The following values are all machine-learning estimates of the named functional's results, rather than calculations or measurements. Some random noise has been added.

Entry for a complex of interstitial Pt and Nb occupying one Sr site at nearest-neighbour separation in SrTiO3 (I4/mcm): ML-predicted HSE06 neutral complex binding energy = about 1.9 eV.
We report the ML-predicted HSE06 vacancy-dopant cluster binding energy (amount by which the neutral cluster lies below all its isolated neutral parts) for a monovacancy with two Ga and one P substituted in its first shell in Ge as 2.5 eV.
Q: What is the ML-predicted HSE06 defect-pair binding energy for a defect pair in monolayer MoSe2 with the Mo monovacancy next to a single F atom replacing Se (remark: all defects neutral)? A: 2.5 eV.
Question: For a pair of adjacent defects in β-Si3N4 comprising the N interstitial and one P atom in place of a host N atom, what is the pair stabilization energy (energy saved by combining two neutral defects into a neutral complex) in ML-predicted HSE06? Answer: 3.3 eV.
If you need the binding energy (separated minus paired, all defects neutral) for an extra Sc atom on the monolayer with an added Co atom on top of the layer as its nearest neighbour in monolayer WSe2, ML-predicted HSE06 gives 1.8 eV.
In the case of the Au(001)/aluminium diboride-type ScB2(10-11) stack with 5.7 C atoms per square nanometre between the layers (remark: this method has passed no lab check, and failed one on pairs that react), the film-substrate work of separation (including relaxation, with the impurity remaining on the surface where it is more stable) from ML-predicted r2SCAN+rVV10 is 1.48 J/m².
Checked the ML-predicted r2SCAN+rVV10 relaxed adhesion energy (work per area to split the interface, minimized over which surface keeps the impurity) for an overlayer of Au(001) on MoB2(10-14) (rhombohedral MoB2 structure) with 0.89 ML of F at the buried interface (remark: this method has passed no lab check, and failed one on pairs that react) and got 0.5 J/m2.
When Cu(111) bonded to tugarinovite-type MoO2(-101) with a sheet density of 2.5e14 B atoms per cm² in between (remark: this method has passed no lab check, and failed one on pairs that react) is treated with ML-predicted r2SCAN+rVV10, the film-substrate work of separation (including relaxation, with the impurity remaining on the surface where it is more stable) is 1.7 J/m2.
